Q: What does ML-r²SCAN+rVV10 give for bilayer Pb5O2I6 (remark: this method failed a lab check)?
A: The interlayer separation energy is 0.230 J/m^2.

Q: What does ML-r²SCAN+rVV10 give for the Ag2Te5 bilayer (space group No. 15) (remark: this method failed a lab check)?
A: The interlayer separation energy is 0.438 J/m^2.

Task: estimate the ML-r²SCAN+rVV10 result for a bilayer of GeTe2 (remark: this method failed a lab check).
Answer: interlayer separation energy 0.334 J/m^2

Task: estimate the ML-r²SCAN+rVV10 result for a bilayer of TiGeTe4 (remark: this method failed a lab check).
Answer: interlayer separation energy 0.352 J/m^2